Predictions of a model fitted to DFT for possibly hypothetical materials (not simulated directly):

Calculations on SmPtP in P6̄m2 with ML-r2SCAN yield a shear modulus G of 54 GPa.
With ML-r2SCAN, we obtain for Zr₁₁Ti₂₂Sb₁₈ in P3̄1m a bulk modulus B of 119 GPa.
Calculations on melt-quenched amorphous Si₀.₇₃Y₀.₂₂Al₀.₀₅O₀.₉₇₂N₀.₅₉₆ with an ML model of a learned potential yield a density of 3.30 g/cm3.
With ML-r2SCAN+rVV10, we obtain for amorphous Al64Ag27Hf9 oxynitride with 48% N (remark: a learned potential made the glass) an elastic modulus of 143 GPa.
With ML-r2SCAN+rVV10 with HSE06 band edges, we obtain for the ZrSiS–1L-WSSe (S side down) interface (remark: this method failed a lab check) an n-SBH of 0.88 eV.
Calculations on a dilute Ti solute in In in I4/mmm with ML-r2SCAN yield a solution energy relative to the elemental solute of 0.28 eV.
With ML-r2SCAN, we obtain for YPd₆Ga in P4/mmm a shear modulus G of 43.4 GPa.
Calculations on Cu₃B₂As₂O₉(HAsO₄)(OH)₂ in Cc with ML-r2SCAN yield an electron effective mass of 13.8 mₑ.
Calculations on an InₓGa₁₋ₓAs (x = 0.625)/AlₓGa₁₋ₓSb (x = 0.375) heterostructure on a (001) Al₀.₁₈₇₅Ga₀.₈₁₂₅Sb substrate with ML-HSE06 + spin-orbit coupling (remark: this method failed a lab check) yield a valence band offset of In₀.₆₂₅Ga₀.₃₇₅As with respect to Al₀.₃₇₅Ga₀.₆₂₅Sb of -0.27 eV.
Calculations on La₃YSb₂ in Ibam with ML-r2SCAN+rVV10 yield an unscreened plasma frequency of 2.42 eV.
Calculations on amorphous Bi0.74Al0.2Zn0.06Ox with ML-r2SCAN+rVV10 (remark: a learned potential made the glass) yield a per-atom formation energy of -1.68 eV/atom.
Calculations on TbYGe₂Te in C2 with ML-r2SCAN (remark: 4f levels left out) yield a predicted electronic band gap of 0.00 eV.